Surrogate-model predictions

Task: estimate the ML-predicted hybrid DFT (HSE06) result for a complex of a substitutional C impurity at the Al site and an interstitial Mn atom in sapphire (Al<sub>2</sub>O<sub>3</sub>).
Answer: complex binding energy (energy cost of separating the pair) for C<sub>Al</sub><sup>+</sup> + Mn<sub>i</sub><sup>+</sup> ⇌ (C<sub>Al</sub>–Mn<sub>i</sub>)<sup>2+</sup> 2.1 eV

Task: estimate the ML-estimated hybrid DFT (HSE06) result for a complex of a substitutional Na impurity at the Si site and an interstitial O atom in beta-N<sub>4</sub>Si<sub>3</sub> (space group P6<sub>3</sub>/m, #176) (remark: shallow levels aren't counted).
Answer: (-/2-) double acceptor level above the valence band 2.26 eV